compound & symmetry & system & functional & result \\
\hline
Zn6Ga2Ni5Mo3W6(12-1) & P21 & - & ML-r²SCAN & WF 4.7 eV \\
Ba2PdSe2S2 & Ama2 & - & ML-r²SCAN & r2SCAN-BTE orientationally averaged lattice thermal conductivity at 300 K in the isotopically pure limit 1.3 W m⁻¹ K⁻¹ \\
La4GaAgTe2Ru2 & P4/mmm & neutral Ru vacancy, Ru-rich & ML-r²SCAN & formation energy 0.5 eV \\
BaPd2Ge2 & P21/c & Vac_Ba^0, Ba-rich & ML-r²SCAN & formation energy 3.7 eV \\